crystal & space group & system & functional & remark & result \\
\hline
amorphous Ga15Co78S7 & - & - & ML-r2SCAN with HSE06's shift & a learned potential made the glass; this method failed a lab check & estimated Tauc gap 2.92 eV \\
TiO$_2$(100) [P4$_2$/mnm] deposited on tetragonal CuInSe$_2$(110) & - & - & ML-r2SCAN+rVV10 with HSE06 band edges & - & VBO (film − the substrate) -2.54 eV \\
amorphous Zn60Hf21Si19 oxide & - & - & ML-r2SCAN meta-GGA & a learned potential made the glass & ε$_s$ 12.4 \\
NbPtB & Cmcm, no. 63 & (021) surface plane & ML-DFT-LDA & - & work function 4.89 eV \\